Estimates, from a fitted model

Columns: ML-estimated isotropic shear modulus [GPa]; ML-estimated Young modulus [GPa]; ML-estimated mean atomic volume [Å³]
NiTa | 76 210 14.27
Mo2Co | 100 280 13.85
AsCu | 28.6 76 16.40
AgZrHfP | 72 190 17.97
Ta3Al1.045Mg0.055C1.8 | 137 330 13.45
In2GePd5 | 41.1 120 16.00
Ba0.92Ni4Sb5.14Sn6.86 | 43.2 110 22.9
AsCl5 | 4.42 12 28.9
MgGa6 | 27.6 74 19.13
K2SeCrI2O12 | 14.1 36 15.80
Ca11Ge2As10 | 29.3 72 25.4
La0.98Ca0.02CrO3 | 102 240 11.71
Cd(HS)2 | 9.3 24 18.09
Ag2Mn2Te3 | 14.0 37 25.5
TaAs0.98Sb0.02 (space group I4_1md) | 99 240 17.35
Al0.8Co5.8144Ir0.5056W0.88 | 117 300 11.73
ZnN2 | 36.4 100 12.82
Cu2Ga0.11Ge0.89Se3 | 21.9 56 21.7
Gd2Ge6B2O9N6 | 54 140 13.15
BTe2N5 | 13.2 33 17.33
VNiCo | 88 240 11.53
Zr2K3F11 | 18.1 45 15.09
VGePtF5 | 21.7 55 14.05
Ni4Sn3.09Sb8.91 | 40.1 100 22.7